Surrogate-model predictions

compound, case, theory, result
monoclinic HfO2, "vacancy-mediated B diffusion on the Hf sublattice, charge state -5", ML-predicted hybrid DFT (HSE06), migration barrier 2.58 eV
θ-Al2O3, Al on the O site next to Ba incorporated on the Al sublattice (AlO–BaAl), surrogate hybrid DFT (HSE06), binding energy (positive if they attract) (Fermi level at the valence band's top) 3 eV